Surrogate-model predictions

Task: estimate the ML-predicted r²SCAN+rVV10 result for P63/mmc Be(10-10) on Pnma MgB4(100) (remark: this method failed a lab check: work of separation).
Answer: ideal work of separation 2.46 J/m^2

Q: What does ML-predicted r²SCAN+rVV10 give for Nb(110) on GaSb(100) (remark: this method failed a lab check: work of separation)?
A: The ideal work of separation is 2.55 J/m^2.

Q: What does ML-predicted r²SCAN+rVV10 give for ZrSi(010) on Ru(10-11)?
A: The ideal work of separation is 5.02 J/m^2.

Task: estimate the ML-predicted r²SCAN+rVV10 result for Nb<sub>3</sub>Al<sub>2</sub>C(100) on VNi<sub>3</sub>(001).
Answer: ideal work of separation 4.68 J/m^2

Q: What does ML-predicted r²SCAN+rVV10 give for rhombohedral BaSnF6(11-20) covered by rhombohedral PdCoO2(01-12) (remark: this method failed a lab check: work of separation)?
A: The ideal work of separation is 0.6 J/m^2.

Q: What does ML-predicted r²SCAN+rVV10 give for P6/mmm ScB2(0001) on Pm-3m TmMg(100)?
A: The ideal work of separation is 4.36 J/m^2.

Task: estimate the ML-predicted r²SCAN+rVV10 result for Pm-3m PrMg(110) on Fm-3m SrF2(110) (remark: this method failed a lab check: work of separation).
Answer: ideal work of separation 0.84 J/m^2

Task: estimate the ML-predicted r²SCAN+rVV10 result for TaB<sub>2</sub>(10-11) on NaHF<sub>2</sub>(01-12) (remark: this method failed a lab check: work of separation).
Answer: ideal work of separation 0.47 J/m^2

Q: What does ML-predicted r²SCAN+rVV10 give for Fm-3m YH2(111) on Fm-3m ZrN(100)?
A: The ideal work of separation is 1.73 J/m^2.

Task: estimate the ML-predicted r²SCAN+rVV10 result for Pm-3m CuAu3(100) on Fm-3m KH(100) (remark: this method failed a lab check: work of separation).
Answer: ideal work of separation 1.15 J/m^2

Task: estimate the ML-predicted r²SCAN+rVV10 result for P63/mmc V2GaC(0001) on R-3c AlF3(01-12) (remark: this method failed a lab check: work of separation).
Answer: ideal work of separation 1.03 J/m^2

Task: estimate the ML-predicted r²SCAN+rVV10 result for Ti<sub>2</sub>GaN(10-11) on MgB<sub>2</sub>(10-10).
Answer: ideal work of separation 3.63 J/m^2

Task: estimate the ML-predicted r²SCAN+rVV10 result for NiGe(011) on Ti(0001).
Answer: ideal work of separation 3.76 J/m^2

Q: What does ML-predicted r²SCAN+rVV10 give for Hf<sub>3</sub>Ge<sub>2</sub>(111) on CuTe(001)?
A: The ideal work of separation is 1.78 J/m^2.

Task: estimate the ML-predicted r²SCAN+rVV10 result for HfB<sub>2</sub>(10-11) on Rh(100).
Answer: ideal work of separation 4.97 J/m^2

Task: estimate the ML-predicted r²SCAN+rVV10 result for Pd(111) on Nb<sub>3</sub>Te(111).
Answer: ideal work of separation 4.51 J/m^2

Q: What does ML-predicted r²SCAN+rVV10 give for V<sub>3</sub>Sb(100) on SrO<sub>2</sub>(001) (remark: this method failed a lab check: work of separation)?
A: The ideal work of separation is 5.51 J/m^2.

Task: estimate the ML-predicted r²SCAN+rVV10 result for monoclinic MoTe<sub>2</sub>(001) on NaInSe<sub>2</sub>(01-12) (remark: this method failed a lab check: work of separation).
Answer: ideal work of separation 0.2 J/m^2

Q: What does ML-predicted r²SCAN+rVV10 give for WC(11-20) on CuAl<sub>2</sub>(110)?
A: The ideal work of separation is 3.63 J/m^2.

Q: What does ML-predicted r²SCAN+rVV10 give for Ni(110) on V<sub>8</sub>N(110)?
A: The ideal work of separation is 4.95 J/m^2.

Task: estimate the ML-predicted r²SCAN+rVV10 result for YGe<sub>3</sub>(010) on CaZn<sub>2</sub>P<sub>2</sub>(0001) (remark: this method failed a lab check: work of separation).
Answer: ideal work of separation 1.43 J/m^2

Task: estimate the ML-predicted r²SCAN+rVV10 result for TiB(210) with an Os(0001) overlayer (remark: this method has passed no lab check, and failed one on pairs that react).
Answer: ideal work of separation 5.82 J/m^2

Task: estimate the ML-predicted r²SCAN+rVV10 result for Pm-3m HoTl(100) on Pa-3 PdAs2(100).
Answer: ideal work of separation 2.93 J/m^2

Task: estimate the ML-predicted r²SCAN+rVV10 result for I41/amd Sn(110) on P63/mmc SrIn2P2(0001) (remark: this method failed a lab check: work of separation).
Answer: ideal work of separation 1.5 J/m^2

Q: What does ML-predicted r²SCAN+rVV10 give for Rh<sub>2</sub>P(111) on GaAs(111)B (remark: this method failed a lab check: work of separation)?
A: The ideal work of separation is 2.18 J/m^2.

Q: What does ML-predicted r²SCAN+rVV10 give for NbAu<sub>2</sub>(10-11) on Mo<sub>5</sub>Si<sub>3</sub>(100)?
A: The ideal work of separation is 3.65 J/m^2.

Q: What does ML-predicted r²SCAN+rVV10 give for LaSe(100) on AgLaOS(102) (remark: this method failed a lab check: work of separation)?
A: The ideal work of separation is 0.94 J/m^2.

Q: What does ML-predicted r²SCAN+rVV10 give for Zr<sub>5</sub>Al<sub>3</sub>C(10-10) on orthorhombic perovskite BaTiO<sub>3</sub>(100) (remark: this method failed a lab check: work of separation)?
A: The ideal work of separation is 2.42 J/m^2.

Task: estimate the ML-predicted r²SCAN+rVV10 result for CoSi(100) on Lu(0001).
Answer: ideal work of separation 3.95 J/m^2

Q: What does ML-predicted r²SCAN+rVV10 give for Ge(100) on Mg<sub>2</sub>Sn(110)?
A: The ideal work of separation is 1.49 J/m^2.

Task: estimate the ML-predicted r²SCAN+rVV10 result for Cmce CoGe2(110) on P63/mmc Cr2AlC(10-10).
Answer: ideal work of separation 2.54 J/m^2

Task: estimate the ML-predicted r²SCAN+rVV10 result for I4/mcm Hf2Ge(112) on P63/mmc Mg(10-10).
Answer: ideal work of separation 2.36 J/m^2